ML-r²SCAN+rVV10 gives the (10-10) Be4 S3 Te1 surface (R3m) a valence band maximum below the vacuum level of 5.50 eV.

ML-DFT (r2SCAN) gives Mg6 N1 P3 (P6/mmm) an electronic dielectric constant of 7.59.

ML-r²SCAN+rVV10 gives C10H16Cl6 (C2/c) (remark: without LO-TO splitting) an ω_max(Γ) of 2978 cm-1.

ML-DFT (r2SCAN) predicts that Ta55In9B36 glass (at.%) (remark: a learned potential made the glass) has a formation energy per atom of -0.16 eV/atom.

ML-DD-RSH-CAM predicts that N replacing S in Ba1 S4 Sn1 Zn1 (Fdd2) (remark: further charges may be stable) has a (0/−1) defect level above the top of the valence band of 1.82 eV.

ML-DFT (r2SCAN) gives B in Ti at 750 K a free energy of solute segregation to grain boundaries of -0.35 eV.

ML-r²SCAN+rVV10 gives monolayer PtS2 on TiS2 an unrelaxed work of adhesion of 0.26 J m⁻².

ML-hybrid DFT (HSE06) predicts that Al2 Hg1 O6 Si1 (C2) has an electronic dielectric constant of 3.23.

ML-hybrid DFT (HSE06) gives Fe replacing Hg in Cu2 Hg1 S4 Sn1 (I-42m) (remark: further charges may be stable) a (0/−1) defect level above the top of the valence band of 1.01 eV.

ML-RPBE gives the (100) Bi1 S3 Ti1 surface (Pnma) a DFT-RPBE COOH adsorption energy of -0.09 eV.

ML-r²SCAN+rVV10 gives C10H10Cu2O8S2 (P21/c) a me* of 8.0 m₀.

ML-DFT (r2SCAN) predicts that In1 Rh1 Sc2 (Cm) has a Drude plasma energy ħΩ_p of 3.14 eV.

ML-DFT (r2SCAN) predicts that a dilute Mn solute in Zr (Im-3m) has a solution enthalpy referenced to the pure solute element of 0.24 eV.

ML-DFT (r2SCAN) predicts that Al3 B3 Pd3 Re1 (P-6m2) has a direction-averaged coefficient of linear thermal expansion (CLTE) at 300 K of 8.9 ppm/K.

ML-r²SCAN+U predicts that KCr2F12 (P-1) has a formation enthalpy of -2.33 eV/atom.

ML-hybrid DFT (HSE06) predicts that the (11-1) F5 K1 Ru1 surface (C2/c) (from the bulk band edges) has a valence band maximum below the vacuum level of 7.65 eV.